ML-r2SCAN+rVV10 gives a-Ge<sub>34</sub>In<sub>18</sub>Te<sub>48</sub> (remark: a learned potential made the glass) a Young's modulus of 31.4 GPa.

ML-r2SCAN+rVV10 predicts that a SrBi<sub>2</sub>Ta<sub>2</sub>O<sub>9</sub>(100)/Sb<sub>2</sub>Se<sub>3</sub>(100) stack (remark: this method failed a lab check) has a work of separation of 0.45 J/m².

ML-HSE06 with spin–orbit coupling predicts that the junction between In<sub>0.5</sub>Ga<sub>0.5</sub>As<sub>0.9375</sub>Sb<sub>0.0625</sub> and AlAs<sub>0.75</sub>Sb<sub>0.25</sub>, pseudomorphic on InP(001) (remark: this method failed a lab check) has an electron barrier from the first layer into the second of 0.71 eV.

ML-r2SCAN+rVV10 with HSE06 band edges gives Nb<sub>2</sub>CS<sub>2</sub>/single-layer MoSSe (S side down) (remark: this method failed a lab check) an electron barrier of 1.20 eV.

ML-r2SCAN meta-GGA gives monoclinic Al<sub>7</sub>Cu<sub>8</sub>AcO<sub>16</sub>(14-1) surface (P2/m) an ionization energy of 4.35 eV.

ML-r2SCAN with HSE06's shift predicts that a-SiO<sub>2</sub>-P<sub>2</sub>O<sub>5</sub>-Li<sub>2</sub>O (15.5 mol% P<sub>2</sub>O<sub>5</sub> and 13.5 mol% Li<sub>2</sub>O, balance SiO<sub>2</sub>) (remark: a learned potential made the glass; this method failed a lab check) has an estimated Tauc gap of 7.45 eV.

ML-r2SCAN with HSE06's shift predicts that amorphous Ge42In13Se45 (remark: a learned potential made the glass; this method failed a lab check) has an estimated Tauc gap of 0.55 eV.

ML-r2SCAN+U predicts that triclinic C<sub>12</sub>H<sub>20</sub>Ca<sub>2</sub>CuN<sub>6</sub>O<sub>22</sub> (P-1) has a bulk modulus of 29.1 GPa.

ML-r2SCAN meta-GGA gives monoclinic Ga<sub>6</sub>CdMg<sub>3</sub>AcLi<sub>6</sub> (Pm) a formation energy of -0.32 eV/atom.

ML-r2SCAN+rVV10 gives monoclinic C<sub>12</sub>H<sub>6</sub>KCl<sub>4</sub>O<sub>2</sub>S(010) surface (P2<sub>1</sub>/m) (from the bulk band edges) an ionization energy of 4.66 eV.

ML-r2SCAN, quasi-harmonic to first order gives cubic rubidium fluoride (Fm-3m) a mean linear thermal expansion at 300 K by r2SCAN of 29.5 10⁻⁶/K.

ML-r2SCAN meta-GGA gives Pt and Ga on each other's sites in GaHg3Ir9Pt3 (C2/m) (charge: 0) an energy to exchange two nearby atoms of -0.01 eV.

ML-r2SCAN with HSE06 band edges predicts that a silver atom occupying a calcium lattice site in huntite (CaMg<sub>3</sub>C<sub>4</sub>O<sub>12</sub>) (at the chemical potential limit most favorable to the defect) (remark: further charges may be stable) has a formation energy with Fermi level in mid gap of -0.22 eV.

ML-DFT (PBEsol) predicts that orthorhombic Ti<sub>3</sub>Si<sub>4</sub>Ge<sub>2</sub> (Cmcm) has a bulk modulus of 137 GPa.

ML-r2SCAN meta-GGA gives a neutral gallium monovacancy in cubic Ga<sub>4</sub>Rh<sub>8</sub>Mg<sub>3</sub>Li (Pm-3m) (Ga-rich chemical potentials) a formation energy of 4.18 eV.

ML-r2SCAN+rVV10 with HSE06 band edges gives Ca<sub>2</sub>N/single-layer MoSSe (S side down) (remark: this method failed a lab check) an electron barrier of 0.42 eV.

ML-r2SCAN meta-GGA predicts that tetragonal Sn<sub>2</sub>Ta (I4/mmm) has a phonon-limited resistivity at 300 K of 23.3 μΩ cm.

ML-r2SCAN meta-GGA gives triclinic Pd<sub>12</sub>SnGa<sub>10</sub>Sc<sub>3</sub> (P1) a plasma frequency of 3.31 eV.

ML-r2SCAN+U gives LiFeAl4O8 (F-43m) (at 300 K) an isotopically pure lattice thermal conductivity of 25.7 W/(m K).

ML-r2SCAN meta-GGA gives monoclinic BaMgBO<sub>3</sub>F (Cm) a static dielectric constant of 9.4.

ML-r2SCAN+rVV10 with HSE06 band edges gives ZrMo<sub>2</sub>O<sub>8</sub>(001) with a Pd<sub>3</sub>Sn(111) overlayer (remark: this method failed a lab check) an electron barrier of 0.55 eV.

ML-r2SCAN with HSE06's shift predicts that a-Y<sub>0.36</sub>B<sub>0.34</sub>Ge<sub>0.3</sub>O<sub>x</sub>N<sub>y</sub> (N/(N+O) = 0.36) (remark: a learned potential made the glass; this method failed a lab check) has an estimated Tauc gap of 4.14 eV.

ML-r2SCAN meta-GGA gives Si(110) covered by ScNi<sub>2</sub>Ga, with Pt segregation an interface energy of -0.52 J/m².

ML-r2SCAN+rVV10 gives BL La<sub>2</sub>GeI<sub>2</sub> (remark: this method failed a lab check) a work of separation of 0.197 J/m².

ML-r2SCAN meta-GGA predicts that a neutral oxygen monovacancy in tetragonal bismuth oxyfluoride (P4/nmm) (O-rich chemical potentials) has a formation energy of 4.34 eV.

ML-DFT (PBEsol) predicts that cubic Co<sub>4</sub>MgPt (F-43m) has a phonon-limited resistivity at 300 K of 10.0 μΩ cm.

ML-r2SCAN with HSE06 band edges gives a cerium antisite on the tellurium site in cubic CeK<sub>2</sub>TeO<sub>6</sub> (Fm-3m) (remark: further charges may be stable) a transition level above valence band (0/-1) of 0.99 eV.

ML-r2SCAN+D4 predicts that tetragonal Ta<sub>5</sub>HfTe<sub>4</sub> (I4/mmm) has an estimated band gap of 0.00 eV.

ML-r2SCAN+rVV10 predicts that monoclinic TiRhTe<sub>4</sub>(11-1) surface (C2/m) has a surface energy of 0.35 J/m2.

ML-r2SCAN meta-GGA predicts that monoclinic Nb<sub>2</sub>Ag<sub>3</sub>Ba<sub>2</sub> (C2/m) has a shear modulus of 16.3 GPa.

ML-r2SCAN+rVV10 predicts that monoclinic LiKCsH<sub>3</sub> (P2<sub>1</sub>/m) has a mean lattice thermal conductivity with one isotope of each element at 300 K by the Boltzmann equation in r2SCAN of 1.55 W/(m K).

ML-r2SCAN meta-GGA predicts that the (001) surface of Ti8Zn2InGa3Ir3 (Cmmm) has a work function of 4.16 eV.